# Properties predicted by machine learning for known or invented materials

With ML-HSE06, we obtain for In3Sb16Pt4W (Cm, monoclinic) an estimated bandgap of 0.0 eV.
With ML-HSE06, we obtain for Cr2In2SiTe9Ir2 (C2/m, monoclinic) an estimated bandgap of 0.3 eV.
Calculations on NaVMoO6 (R3, rhombohedral) with ML-HSE06 yield an estimated bandgap of 3.7 eV.
With ML-HSE06, we obtain for AgMgSeI (Pca21, orthorhombic) an estimated bandgap of 2.9 eV.
Calculations on K3AuGe4 (Pmmn, orthorhombic) with ML-HSE06 yield an estimated bandgap of 1.2 eV.
Calculations on Y3BiO7 (P-1, triclinic) with ML-HSE06 yield an estimated bandgap of 3.1 eV.
With ML-HSE06, we obtain for Mg2HgNi3O6 (P1, triclinic) an estimated bandgap of 2.3 eV.
With ML-HSE06, we obtain for Sn2SiS6 (Ibam, orthorhombic) an estimated bandgap of 2.7 eV.
Calculations on Pb3B4O9 (R3, rhombohedral) with ML-HSE06 yield an estimated bandgap of 4.5 eV.
Calculations on La3Au3As2Ge2 (I213, cubic) with ML-HSE06 yield an estimated bandgap of 0.4 eV.
With ML-HSE06, we obtain for PbEuSn2O6 (Imm2, orthorhombic) an estimated bandgap of 0.2 eV.
Calculations on Ba3CaSb2O9 (P-3m1, trigonal) with ML-HSE06 yield an estimated bandgap of 3.0 eV.
Calculations on K2Be8P3N3 (P63) with ML-HSE06 yield an estimated bandgap of 2.1 eV.
Calculations on RuTi3S6 (P3m1, trigonal) with ML-HSE06 yield an estimated bandgap of 0.0 eV.
Calculations on In5GeSb3Te (C2221) with ML-HSE06 yield an estimated bandgap of 0.4 eV.
Calculations on GaNH2 (P3m1) with ML-HSE06 yield an estimated bandgap of 4.4 eV.
Calculations on HfSn4PdSe11 (P1, triclinic) with ML-HSE06 yield an estimated bandgap of 0.9 eV.
With ML-HSE06, we obtain for LaMo2F11 (Pm-3m, cubic) an estimated bandgap of 2.5 eV.
With ML-HSE06, we obtain for ReSbO3F4 (P63, hexagonal) an estimated bandgap of 4.3 eV.
Calculations on BaLa2MnO5 (I4/mcm, tetragonal) with ML-HSE06 yield an estimated bandgap of 3.5 eV.
Calculations on RbAgSc2O4 (P63/mmc, hexagonal) with ML-HSE06 yield an estimated bandgap of 4.1 eV.
Calculations on CdZr2O5 (Cmcm, orthorhombic) with ML-HSE06 yield an estimated bandgap of 5.2 eV.
With ML-HSE06, we obtain for C12H11N5O (P21, monoclinic) an estimated bandgap of 3.9 eV.
With ML-HSE06, we obtain for CrH4N2O4F4 (C2/m, monoclinic) an estimated bandgap of 4.0 eV.
With ML-HSE06, we obtain for KY(SO4)2 (R-3m) an estimated bandgap of 7.4 eV.
With ML-HSE06, we obtain for Cd2ZrO4 (C2/c) an estimated bandgap of 3.4 eV.
With ML-HSE06, we obtain for C16H14N2O4Pb (C2/c, monoclinic) an estimated bandgap of 3.6 eV.
With an ML model of an optimally tuned hybrid with spin-orbit coupling, we obtain for NaPbI3 (Cmcm, orthorhombic) an estimated bandgap of 3.3 eV.
Calculations on BiAsS3 (P21/c, monoclinic) with ML-DD-RSH-CAM with spin-orbit coupling yield an estimated bandgap of 1.9 eV.
Calculations on ZnMn5Se6 (C2/m, monoclinic) with ML-HSE06 yield an estimated bandgap of 1.8 eV.
With ML-HSE06, we obtain for LaTe26Mo5At3Ru8 (Ama2, orthorhombic) an estimated bandgap of 0.7 eV.
Calculations on Sr3MnBr8 (P63mc, hexagonal) with ML-HSE06+D3 yield an estimated bandgap of 5.1 eV.